The (110) surface of BiTeWO6 (P2/m) (from the bulk band edges) was studied in ML-r2SCAN+U, where its ionization potential equals 5.4 eV.